crystal & symmetry & system & functional & remark & result \\
\hline
tetragonal In$_{2}$SnS & No. 122 & - & ML-r²SCAN & - & modulus of elasticity in shear 18.0 GPa \\
tetragonal Ba$_{4}$MgTe$_{5}$ & No. 87 & - & ML-r²SCAN & without LO-TO splitting & highest phonon wavenumber at q = 0 (without LO–TO splitting) 159 cm⁻¹ \\
MgO (100) on top of PbI$_{2}$ (0001) [4H polytype] & - & - & ML-r²SCAN+rVV10 & this method failed a lab check & work of separation 0.26 J m⁻² \\
trigonal In$_{24}$SnSi$_{23}$O$_{72}$ & No. 149 & In-on-Si antisite, in the growth regime where the defect forms most readily & ML-r²SCAN with HSE06 band edges & further charges may be stable & formation energy (E$_{F}$ = E$_{g}$/2) 1.54 eV \\
gallium indium tin oxide glass (In/(Ga+In+Sn) = 0.43, Sn/(Ga+In+Sn) = 0.04) & - & - & ML-r²SCAN & a learned potential made the glass & static dielectric constant 13.8 \\
InTi on amorphous SiO2 & - & - & ML-r²SCAN & a learned potential made the glass & unrelaxed W$_{ad}$ 0.37 J m⁻² \\
Se$_{0.45}$Ge$_{0.43}$As$_{0.12}$ glass & - & - & ML-r²SCAN & a learned potential made the glass & static dielectric constant 17.5 \\
Sm3Pt2Ga9 & Immm & neutral Ga vacancy, Ga-rich & ML-r²SCAN & - & E$_{form}$ 1.03 eV \\
1L-PdS$_{2}$/Tl (10-10) interface & - & - & ML-r²SCAN+rVV10 with HSE06 band edges & this method failed a lab check & Schottky barrier height for electrons 0.43 eV \\
LaAl$_{x}$In$_{1-x}$O$_{3}$ (x = 0.5)/CaHf$_{x}$Ti$_{1-x}$O$_{3}$ (x = 0.5) on KTaO$_{3}$(001) & - & - & an ML model of a dielectric-dependent hybrid + SOC & this method failed a lab check & valence band lineup (LaAl$_{0.5}$In$_{0.5}$O$_{3}$ measured from CaHf$_{0.5}$Ti$_{0.5}$O$_{3}$) 0.13 eV \\
orthorhombic Mn$_{5}$CP$_{2}$ & No. 53 & - & ML-r²SCAN+rVV10 & - & enthalpy of formation -0.36 eV/atom \\
AlAs/In$_{0.25}$Al$_{0.75}$As$_{0.625}$Sb$_{0.375}$ on GaSb(001) & - & - & ML-HSE06 + SOC & this method failed a lab check & valence band lineup (AlAs measured from In$_{0.25}$Al$_{0.75}$As$_{0.625}$Sb$_{0.375}$) -0.27 eV \\
Hf (10-10) on top of PbSe (111) & - & - & ML-r²SCAN+rVV10 & this method failed a lab check & work of separation 2.36 J m⁻² \\
cubic Al$_{8}$SbAs$_{7}$ & No. 216 & - & ML-r²SCAN & without LO-TO splitting & highest phonon wavenumber at q = 0 (without LO–TO splitting) 391 cm⁻¹ \\
Ta$_{0.86}$Si$_{0.14}$O$_{x}$ glass & - & - & ML-r²SCAN+rVV10 & a learned potential made the glass & material density 6.73 g/cm^3 \\
MgAl$_{2}$O$_{4}$ (100)/PbZrO$_{3}$ (100) interface, fit 2 & - & - & ML-r²SCAN+rVV10 with HSE06 band edges & - & valence band lineup (MgAl$_{2}$O$_{4}$ measured from PbZrO$_{3}$) -2.78 eV \\
cubic TiTaV$_{4}$ & No. 216 & - & ML-GGA-PBEsol & - & bulk modulus K 178 GPa \\
cubic K$_{2}$ThTeO$_{6}$ & No. 225 & - & ML-r²SCAN & - & bulk modulus K 140 GPa \\
tetragonal Mn$_{4}$Si$_{6}$O$_{19}$ & No. 137 & - & ML-HSE & - & predicted band gap E$_{g}$ 2.76 eV \\
P-3m1 Ta2C(0001) on Pnma Sn2S3(001) & - & - & ML-r²SCAN+rVV10 with HSE06 band edges & this method failed a lab check & Schottky barrier height for electrons 0.71 eV \\
Rb2LiPS4 & P-1 & at 300 K & ML-r²SCAN+rVV10 & - & isotopically pure κ$_{ph}$ 0.65 W/(m·K) \\
NaYCdF6 & P3 & - & ML-r²SCAN & - & ion-clamped dielectric constant 2.43 \\
monoclinic TlInF$_{4}$ & No. 15 & F self-interstitial & ML-HSE & further charges may be stable & (+/0) CTL above the VBM 1.01 eV \\
Te$_{0.52}$S$_{0.35}$Si$_{0.13}$ glass & - & - & ML-r²SCAN+rVV10 & a learned potential made the glass & material density 4.18 g/cm^3 \\